Predictions of a model fitted to DFT for known or invented materials

Formula	Space group	Case	Method	Remark	Result
Mg1 P2 Si1	Pna21	C substitutional on P (C_P)	ML-HSE06	further charges may be stable	(−/0) thermodynamic transition level above the valence band edge 0.3 eV
C2/c BiVO4(010) on P2/c MgWO4(010)	-	-	ML-r2SCAN+rVV10 with HSE06 band edges	-	barrier height for holes going from BiVO4 to MgWO4 0.8 eV
CuHgBeAlTe4	I-4	interstitial Sn	an ML model of the study of a defect (r2SCAN, against HSE06's band edges)	further charges may be stable	defect formation energy for a midgap Fermi level, minimized over the allowed atomic chemical potentials 2.9 eV
B6 Ga4 O15	R3	vacancy on the B sublattice (V_B)	ML-HSE06	further charges may be stable	(0/+) thermodynamic transition level above the valence band edge 2.2 eV
F4 H7 N1	R3c	-	ML-r2SCAN+rVV10	-	hole eff. mass 14 mₑ
1T-TaSe2–ML BiOBr interface	-	-	ML-r2SCAN+rVV10 with HSE06 band edges	this method failed a lab check	n-type barrier height 0.2 eV
Cu1 In1 Mg2 S4	I-42m	Ni substitutional on In (Ni_In)	ML-HSE06	further charges may be stable	(−/0) thermodynamic transition level above the valence band edge 0.8 eV
(301) Mg1 Pt8 surface	I4/mmm	-	ML-r2SCAN	-	vacuum work function 5.4 eV
As1 Pd1 Sr1	I41md	-	ML-r2SCAN	-	enthalpy of formation -1.1 eV atom⁻¹
(110) Ba3 O1 Sn1 surface	Imma	-	ML-RPBE	-	RPBE adsorption energy of N 0.3 eV
Sc6Ge	P21	(10-1) surface	ML-r2SCAN	-	surface formation energy 1.3 J/m²
(110) La1 Pd5 Sb1 surface	P4/mmm	-	ML-r2SCAN	-	ΔE_F* (r2SCAN) -1.5 eV
film of P-31m Ta2N(10-10) on Ibam SiSe2(110), fit 2	-	-	ML-r2SCAN+rVV10	this method failed a lab check	W_sep 1.4 J/m²
a-Se64Ge27Te9	-	-	ML-r2SCAN+rVV10	a learned potential made the glass	formation energy per atom -0.1 eV atom⁻¹
Co3 Si1	P4/mmm	Co–Si antisite pair, charge: 0	ML-r2SCAN	-	formation energy of a close antisite pair 0.5 eV
B6 Ca2 Cl4 Dy3	Imm2	-	ML-r2SCAN	-	bulk resistivity at room temperature 49 micro-ohm cm
Be1 S2 Zn1	Pa-3	-	ML-r2SCAN	-	optical dielectric constant calculated with r2SCAN 5.6
As2 C2 Tl1	I4/mmm	-	ML-r2SCAN	-	predicted E_gap 0.0 eV
ScMgB	P21	-	ML-PBEsol + SOC	-	bulk resistivity at room temperature 29 micro-ohm cm
a-Se63Si19As18	-	-	an ML model of a learned potential	-	density (d) 3.5 g cm⁻³
Mg3Al on amorphous ZrO2 with 2 O/nm² between them	-	-	ML-r2SCAN	a learned potential made the glass; this method failed a lab check	gate electrode EWF 3.5 eV
Pt8 Sr3 Tl1	R3m	neutral vacancy on the Sr sublattice (V_Sr), Sr-rich	ML-r2SCAN	-	formation enthalpy 2.8 eV
P-43m Cu3NbSe4(110)/Fm-3m SrS(100) junction	-	-	ML-r2SCAN+rVV10 with HSE06 band edges	-	barrier height for holes going from Cu3NbSe4 to SrS 0.7 eV
Ca2 Cu1 P3 Zn2	P63/mmc	Ni substitutional on Ca (Ni_Ca)	ML-HSE06	further charges may be stable	(−/0) thermodynamic transition level above the valence band edge 0.2 eV
NaN3O8	P21/c	(111) surface	ML-r2SCAN	-	ionization potential (IP) 8.0 eV
Ba2 Ca2 Rh1	C2/m	-	ML-r2SCAN+rVV10	-	G-modulus 8 GPa
Ge3 Ir1 Ni4 Si4 Sr2	P-6m2	-	ML-r2SCAN	-	predicted E_gap 0.0 eV
Pd(110)–ML PbI2 interface	-	-	ML-r2SCAN+rVV10	-	unrelaxed interfacial cleavage energy 1.5 J/m²
Be12 Cl1 H20 N5	P-1	-	ML-r2SCAN+rVV10	-	predicted E_gap 4.9 eV
Sn	I41/amd	dilute Ge impurity	ML-r2SCAN	-	heat of solution ΔH_sol from the pure element 0.5 eV
Al1 Mg4 Ti1	P-3m1	-	ML-r2SCAN	-	predicted E_gap 0.0 eV
Nb3In on CdZnTe2(110)	-	-	ML-r2SCAN	-	interfacial energy 0.8 J/m²